Estimates, from a fitted model

# ML-estimated highest phonon frequency [cm⁻¹]
Ca0.17Zn0.83F2 520
Ce3AlN0.285C0.665 450
Na2AgSe2 210
silver silicide Ag7Si 220
rhombohedral Te2As2Se (#166) 210
Bi0.55Sb1.45Te3 160
BiPtAu intermetallic 160
CdSbSe3 230
thulium niobium oxide TmNbO4 820
BiFe3(GaO3)4 740
OsLa2 170
HfGeS4 (Cmc21) 430
Fe2Ni(AsO4)2 910
HY(WO4)2 1400
NaBrF6 600
GdAs0.95P0.05O4 890